formula & symmetry & method & result \\
\hline
L-LiTa3O8 & - & ML-HSE06 hybrid DFT & optical dielectric constant 4.32 \\
ZnAl4P4Te & R3m, No. 160 & ML-r2SCAN and r2SCAN+rVV10 & optical dielectric constant 7.85 \\
BaAs2O4 & C2/m, No. 12 & ML-HSE06 hybrid DFT & optical dielectric constant 3.32 \\
Ga2SbSc3O12 & C2/m, No. 12 & ML-r2SCAN+U & optical dielectric constant 4.32 \\
RbAlCr2Fe3O12 & P2/c & ML-HSE06 hybrid DFT & optical dielectric constant 4.80 \\
Na2ZnGe2S6 & Cc & ML-r2SCAN meta-GGA & optical dielectric constant 4.41 \\
defect chalcopyrite zinc indium telluride & - & ML-HSE06 hybrid DFT & optical dielectric constant 8.3 \\
Tl8TiO6 & R-3, No. 148 & ML-r2SCAN meta-GGA & optical dielectric constant calculated with r2SCAN 8.5 \\
CaSbPbSeS2 & Cc, No. 9 & ML-r2SCAN and r2SCAN+rVV10 & optical dielectric constant 11.4 \\
niobium oxytriiodide & Cm, No. 8 & ML-r2SCAN meta-GGA & optical dielectric constant calculated with r2SCAN 6.51 \\
Sr2HfReN5 & Pnma, No. 62 & ML-r2SCAN meta-GGA & optical dielectric constant 6.55 \\
Ga3Fe4Cu6Bi3Se18 & P-1, No. 2 & ML-r2SCAN meta-GGA & optical dielectric constant calculated with r2SCAN 12.9 \\
LiAlP2Se6 & P-31c, No. 163 & ML-HSE06 hybrid DFT & optical dielectric constant 6.23 \\
KB6As2O14 & C2 & ML-r2SCANh & optical dielectric constant 2.54 \\
Y2MoN4 & Pnma, No. 62 & ML-r2SCAN meta-GGA & optical dielectric constant 6.51 \\
KAl8SnBi2Sb7 & R3m, No. 160 & ML-r2SCAN meta-GGA & optical dielectric constant calculated with r2SCAN 10.8 \\
Ga3SbTeSe2 & Cm, No. 8 & ML-r2SCAN meta-GGA & optical dielectric constant calculated with r2SCAN 9.5 \\
SrNaMnNbO6 & P21 & ML-HSE06, on the structure from r2SCAN & optical dielectric constant 5.68 \\
ordered Sn0.25Si0.75O2 & Cmcm, No. 63 & ML-r2SCANh & optical dielectric constant 3.10 \\
KNiAlF6 & Imma, No. 74 & ML-HSE06 hybrid DFT & optical dielectric constant 1.98 \\
MgZrTi2Sn2As2O12 & C2, No. 5 & ML-r2SCANh & optical dielectric constant 4.43 \\
SrGa2O4 & P21 & ML-r2SCAN meta-GGA & optical dielectric constant 3.14 \\
C7H5AgN2 & P2_1/c, No. 14 & ML-r2SCAN meta-GGA & optical dielectric constant 3.45 \\
Ni3ZnO4 & Cmmm, No. 65 & ML-r2SCAN0 & optical dielectric constant 4.61 \\
KScMg2Te4 & P-3m1, No. 164 & ML-r2SCAN meta-GGA & optical dielectric constant calculated with r2SCAN 6.38 \\
Li7Ca28Al7CoAs30 & C2/c & ML-HSE06 hybrid DFT & optical dielectric constant 8.7 \\
LaYAl2O6 & Imm2 & ML-r2SCAN+U and HSE06 & optical dielectric constant 3.94 \\
RbNa2PO4 & P2_1/c, No. 14 & ML-r2SCAN meta-GGA & optical dielectric constant 2.31 \\
lithium hexafluoroniobate & R-3, No. 148 & ML-HSE06 hybrid DFT & optical dielectric constant 2.13 \\
MgTa3V2Ag3O13 & R-3c, No. 167 & ML-HSE06 hybrid DFT & optical dielectric constant 5.17 \\
Cs2KUCl6 & Fm-3m, No. 225 & ML-HSE06 hybrid DFT & optical dielectric constant 2.56 \\
CaLa4ZnCd2O10 & P2_1/c, No. 14 & ML-HSE06 hybrid DFT & optical dielectric constant 4.20 \\